ML-r2SCAN+D3 gives a-Ge48S52 (remark: a learned potential made the glass) a formation energy of -0.19 eV/atom.